Estimates, from a fitted model

For each compound: ML-estimated total thermal conductivity [W/(m K)]; ML-estimated enthalpy of formation [eV/atom]
CaCd₅Se₆ | 2.04 -0.93
YMo6Te8 | 1.54 -0.48
Ni₁.₄Mg₀.₆Ge | 32.0 -0.38
GeO₁.₉₈S₀.₀₂ | 29.0 -1.94
TmGaTe2S | 1.09 -1.17
K₃Ce₂Nb₃W₃O₂₁ | 1.80 -2.79
Sr5In2N6 | 2.68 -0.65
La2Mg3W3S14 | 1.39 -1.28
Zr₂Mo₃Fe [#227] | 17.1 -0.16
Zr₀.₅₇Y₀.₄₃O₁.₉₂₆ | 2.45 -3.82
InSiBi3 | 6.5 -0.05
K₄Ge₂Te₅ | 0.74 -0.81
Tl₃NaTe₂ | 0.445 -0.45
Tl3SbSe3 | 0.318 -0.35
RbNbSe₂O₉ | 1.72 -1.55
Ag₂CdSnS₄ | 0.97 -0.43
Sc₂NiS₄ | 2.64 -1.67
Cd₂SrO₃ | 3.44 -1.92
Ba₂Sc₂Te₃S₂ | 1.03 -1.94
Mg2Ge0.7Si0.3 | 3.88 -0.33
Zn6Si4P4S15 | 2.19 -0.76
ZrN0.6C0.4 | 59 -1.62
CrAs₂ | 6.4 -0.22
RbSrF3 | 2.37 -3.67